Rough figures, taken from calculations and perturbed at random.

Checked the approximate DFT (r2SCAN) energy of segregation from the germanium interior to the interface for substitutional N on Ge or Si sites at the Ge/Si(111) interface (1.95×10¹⁴ cm⁻²) (remark: another sort of site lies lower) and got about -0.6 eV.
Evaluating the energy to transfer the dopant from the In0.5Al0.5As interior to the interface for Mg in place of Al, Ga or In at the interface of In0.5Al0.5As on In0.5Ga0.5As(001) (0.72×10¹⁴ per cm²) with approximate DFT (r2SCAN) gives -0.13 eV.
With exchange and correlation described by approximate DFT (r2SCAN), the energy to transfer the dopant from the In0.5Al0.5As interior to the interface for Mn_Al, Mn_Ga or Mn_In at the In0.5Al0.5As/In0.5Ga0.5As(001) interface (1.44×10¹⁴ cm⁻²) is about -0.05 eV.
[approximate DFT (r2SCAN)] The energy of segregation from the silicon interior to the interface for substitutional Te on the Si site at the GaP/Si(001) interface (1.69×10¹⁴ cm⁻²) is about -0.2 eV.
For S in place of N at the interface of AlN on GaN(0001) (2.85×10¹⁴ per cm²), the energy to transfer the dopant from the AlN interior to the interface expected from approximate DFT (r2SCAN) is -0.66 eV.
For substitutional In on Ge or Si sites at the Ge/Si(001) interface (0.84×10¹⁴ cm⁻²), approximate DFT (r2SCAN) gives the energy of segregation from the silicon interior to the interface as -0.51 eV.
The approximate hybrid DFT (HSE06) prediction for the energy to transfer the dopant from the Al0.5Ga0.5As interior to the interface of Mg in place of Al or Ga at the interface of Al0.5Ga0.5As on GaAs(001) (1.56×10¹⁴ per cm²) is about 0.0 eV.
In this work, the energy to transfer the dopant from the GaAs interior to the interface for S replacing As at the interface between In0.25Ga0.75As and the GaAs(001) substrate (1.56×10¹⁴ cm⁻²) at the approximate DFT (r2SCAN) level is about -0.14 eV.
Approximate hybrid DFT (HSE06) | Br_i at the Si0.75Ge0.25/Si(001) heterointerface (1.69×10¹⁴ cm⁻²) (remark: the alloy is an ordered stand-in) | energy of segregation from the silicon interior to the interface | about -0.09 eV
